Surrogate-model predictions for materials that may not exist

Calculations on amorphous B0.8Sc0.2O1.5 on monolayer MoSe2 with ML-r²SCAN with hybrid band edges (remark: a learned potential made the glass; this method failed a lab check) yield an electron barrier of 2.7 eV.